Properties predicted by machine learning for materials that may not exist (not simulated directly):

When two-layer Pd3Pb2Se2 is calculated with ML-r2SCAN+rVV10 (remark: this method failed a lab check), the work of adhesion (W_ad) is 0.54 J/m2. We ran ML-r2SCAN+rVV10 on two-layer V2Te3 (remark: this method failed a lab check) and found that its work of adhesion (W_ad) is 0.34 J/m2. When two-layer AuBr is calculated with ML-r2SCAN+rVV10 (remark: this method failed a lab check), the work of adhesion (W_ad) is 0.25 J/m2. When two-layer YI3 is calculated with ML-r2SCAN+rVV10 (remark: this method failed a lab check), the work of adhesion (W_ad) is 0.17 J/m2. We ran ML-r2SCAN+rVV10 on bilayer NbS2Br2 (remark: this method failed a lab check) and found that its work of adhesion (W_ad) is 0.22 J/m2. When two-layer GaSiTe3 is calculated with ML-r2SCAN+rVV10 (remark: this method failed a lab check), the work of adhesion (W_ad) is 0.27 J/m2. We ran ML-r2SCAN+rVV10 on two-layer Hf3Te2 (remark: this method failed a lab check) and found that its work of adhesion (W_ad) is 0.46 J/m2. When two-layer CuNa6N6H4O2 is calculated with ML-r2SCAN+rVV10 (remark: this method failed a lab check), the work of adhesion (W_ad) is 0.41 J/m2.